According to ML-r2SCAN with HSE06 band edges, the IrSn2/InGaP2 (001) contact (remark: this method failed a lab check) has an electron barrier of 0.96 eV.
At the ML-r2SCAN with HSE06 band edges level, NiP on Ge(111) (remark: this method failed a lab check) shows an electron barrier of 0.61 eV.